## ordered In1.25Al0.75O3 (10-10) surface (P63/mmc)
ML-DFT-r2SCAN results
surface energy: 1.34 J/m²

## MgSSi2O6 (13-3) surface (Cm)
ML-r2SCAN+U results
surface energy: 0.64 J/m²

## ScRhAu2 (I4/mmm), (101) surface
ML-DFT-r2SCAN results
surface energy: 1.61 J/m²

## HfCo4Mn (111) surface (F-43m)
ML-DFT-r2SCAN results
surface energy: 2.47 J/m²

## YbI2 (P-3m1), (0001) surface
ML-r2SCAN+rVV10 results
surface energy: 0.10 J/m²

## CaSn(BTe3)2 (11-26) surface (R-3)
ML-DFT-r2SCAN results
surface energy: 0.18 J/m²

## ScCuGe (10-11) surface (P-62m)
ML-r2SCAN+rVV10 results
surface energy: 1.88 J/m²

## Hf4Pb2C3 (01-12) surface (P-3m1)
ML-DFT-r2SCAN results
surface energy: 1.27 J/m²